Crystal & Symmetry & Theory & Log moment slope with log volume \\
\hline
Mn$_4$CrSe$_4$ & I$\bar{4}$2m & ML-r2SCAN meta-GGA & 0.3 \\
C8H24CrGe4N2P10 & I-4 & ML-r2SCAN+rVV10 & 0.1 \\
V$_4$Ni$_5$Si & P4/mmm & ML-r2SCAN meta-GGA & 4.7 \\
BaPaMoO6 & P-31c & ML-r2SCAN meta-GGA & 0.2 \\
EuAuSn & Pnma & ML-r2SCAN meta-GGA & 0.0 \\
Li$_3$Cr(PO$_4$)$_2$ & C2/c & ML-r2SCAN+U & 0.1 \\
RaCuO2(O2) & P-1 & ML-r2SCAN meta-GGA & 0.2 \\
Cu$_4$MoBi$_2$ & I4/mcm & ML-r2SCAN meta-GGA & 3.6 \\